Estimates for ideal, clean interfaces

| compound | method | remark | result |
|---|---|---|---|
| P63/mcm Zr5Al3C(0001) on F-43m CuI(111)B | surrogate r²SCAN+rVV10 | this method failed a lab check: work of separation | work of separation per unit area 1.4 J/m^2 |
| AgMg(110) on Hf-ended SrHfO3(101) (orthorhombic perovskite structure) | surrogate r²SCAN+rVV10 | this method failed a lab check: a work of adhesion's change between two substrates | interface separation energy 1.13 J/m^2 |
| Cmcm Sr3Sn2O7(100) covered by Immm Li2PdO2(001) | surrogate r²SCAN+rVV10 | - | work of separation per unit area 0.86 J/m^2 |
| R-3m CaCN2(01-12) on I-42d ZnGeP2(100) | surrogate r²SCAN+rVV10 | - | work of separation per unit area 0.58 J/m^2 |
| P6_3/mmc boron nitride (0001) covered by R-3m lithium cobalt oxide (0001) | surrogate r²SCAN+rVV10 | - | work of separation per unit area 0.32 J/m^2 |
| R-3c gallium fluoride (10-14) covered by Fd-3m MgCu2(110) | surrogate r²SCAN+rVV10 | this method failed a lab check: work of separation | work of separation per unit area 2.38 J/m^2 |
| Fm-3m thorium dioxide (111) covered by P6_3/mmc Ta4AlC3(0001) | surrogate r²SCAN+rVV10 | this method failed a lab check: work of separation | work of separation per unit area 1.61 J/m^2 |
| Pnnm calcium bromide (100) covered by Fm-3m lead(100) | surrogate r²SCAN+rVV10 | this method failed a lab check: work of separation | work of separation per unit area 0.23 J/m^2 |